Estimates from a network trained on simulations for known or invented materials.

a-NiWCu (atomic ratio Ni:W:Cu = 75:18:7) by ML-r²SCAN (remark: a learned potential made the glass) => density (d) 11.7 g cm⁻³
AlAsSb (Sb content 37.5%)/GaAsSb (Sb content 81.25%) heterojunction, (001) orientation, at the in-plane lattice constant of In₀.₆₂₅Al₀.₃₇₅As by ML-HSE06 + SOC (remark: this method failed a lab check) => band offset CBM(second layer) − CBM(first layer) -0.1 eV
Al₉Mn₂ (Cmcm, no. 63) by ML-r²SCAN => plasma energy ħω_p 2.3 eV
Zr₂Pd/GaP (100) Schottky junction by ML-r²SCAN => energy per unit interface area -0.7 J/m2
SrTiO3 (Amm2), interstitial P by an ML model of the study of a defect (r2SCAN, against HSE06's band edges) (remark: further charges may be stable) => mid-gap defect formation energy in the most favourable chemical-potential limit 0.3 eV
Zn(0001) on HfO2(110) (polar orthorhombic hafnia structure) by ML-r2SCAN+rVV10 with HSE06 band edges => φBn 2.4 eV
Fm-3m Al(111) on Pnma Ni3B(010) by ML-r2SCAN+rVV10 (remark: this method failed a lab check) => work of separation W_sep 4.8 J/m2
ScBa₂O₃F (I4mm, no. 107) by ML-r2SCAN and r2SCAN+rVV10 => ε∞ 3.7
BaSr3Ti4O12 (I4mm), interstitial H by an ML model of the study of a defect (r2SCAN, against HSE06's band edges) (remark: further charges may be stable) => mid-gap defect formation energy in the most favourable chemical-potential limit 0.4 eV
La9Mg3BWO21 (P42/ncm), C on O's site by ML-r2SCAN with HSE06 band edges (remark: further charges may be stable) => ε(+/0) − Ev 2.6 eV
Na6P4O10·4H2O (P-1) by ML-r²SCAN => low-frequency dielectric constant 5.8
P-6m2 NbN(10-10) on Fm-3m CeO2(111) by ML-r2SCAN+rVV10 (remark: this method failed a lab check) => work of separation W_sep 1.2 J/m2
Au₃Zn/c-BN (110) Schottky junction by ML-r²SCAN => energy per unit interface area 3.6 J/m2
WScO₄ (Cmmm, no. 65) by ML-r²SCAN => shear elastic modulus 101 GPa
Ag4GaTa3O12 (R-3), (0001) surface by ML-r²SCAN => surface energy per unit area 0.9 J/m2
single-layer MoSSe (S side down)/Ti (101̄1) by ML-r2SCAN+rVV10 with HSE06 band edges (remark: this method failed a lab check) => φBn 1.0 eV
amorphous Ge34S60Te6 by ML-r2SCAN with HSE06's shift (remark: a learned potential made the glass; this method failed a lab check) => predicted Tauc band gap 1.9 eV
(010) iron(III) niobate surface (P2/c, no. 13) by ML-RPBE => CO adsorption energy using the revised PBE functional of Hammer, Hansen and Nørskov -0.2 eV
Ga₄Ir₅Rh (P4/mmm, no. 123) by ML-r²SCAN => plasma energy ħω_p 4.8 eV
single-layer α-In₂Se₃ (tetrahedral In down)/Ag (111) by ML-r2SCAN+rVV10 => unrelaxed work of separation W_sep 0.5 J/m2
amorphous SiO₂/HfO₂ with a mixed-oxide dipole layer (75% Po, 25% Ti) by ML-r²SCAN (remark: a learned potential made the glass; this method failed a lab check; the HfO2 is largely crystalline) => threshold voltage shift -0.83 V
Hg8Cd23PdTe32 (P222) by ML-r2SCAN+rVV10 => bulk elastic modulus 42 GPa
La₃NSe₂ (C2/c, no. 15) by ML-r²SCAN => room-temperature resistivity 54 μΩ·cm
(010) Pd₃Ba₂As₅ surface (Ibam, no. 72) by ML-r2SCAN+rVV10 => vacuum work function 3.9 eV